formula	theory	remark	Young modulus [GPa]
glassy W55Zr45	ML-DFT (r2SCAN)	a learned potential made the glass; the modulus is about 15% above a fully relaxed glass's	114
amorphous Hf56Sb24Al20 oxynitride with 30% N	ML-r2SCAN+rVV10	a learned potential made the glass	137
Si0.58P0.34Ti0.08O2.17 glass	ML-r2SCAN+rVV10	a learned potential made the glass	61
Al0.66Sr0.18La0.16O1.41 glass	ML-r2SCAN+rVV10	a learned potential made the glass	95
Sr0.85Al0.15O1.075 glass	ML-r2SCAN+rVV10	a learned potential made the glass	57
Si0.72Al0.28OxNy glass (N/(N+O) = 0.43)	ML-r2SCAN+rVV10	a learned potential made the glass	160
Si0.42Ta0.35P0.23O2.29 glass	ML-r2SCAN+rVV10	a learned potential made the glass	68
Ga62H13Si25 glass (ρ = 1.640 g/cm³)	ML-r2SCAN+rVV10	a learned potential made the glass	60